Estimates, from a fitted model

compound | ML-estimated bulk modulus B [GPa]
Mg3Al2Ge3O12 is 161
LaPd<sub>2</sub> is 108
Sc<sub>2</sub>GeO<sub>4</sub> (Fd-3m) is 143
Rh3C2 (Pnma) is 247
Nd<sub>0.25</sub>La<sub>0.75</sub>TaO<sub>4</sub> is 146
Hf<sub>3</sub>AlCN is 192
Ti0.164Zr0.656Ta0.1Ga1.08 is 119
LiCdAsO4 is 75
In0.2Er0.8Sb is 64
BaCa10Fe2Pb6 is 38.2
Gd<sub>2</sub>C<sub>3</sub> is 122
Ba<sub>2</sub>CaNi<sub>2</sub>(BiO<sub>4</sub>)<sub>2</sub> is 78
LaIn0.08Fe0.92O3 is 169
Pr<sub>2</sub>W<sub>3</sub>O<sub>12</sub> (C2/c) is 73
Fe2Ge2Rh is 155
SrCo2Al8.8Cd0.2 (P6/mmm) is 84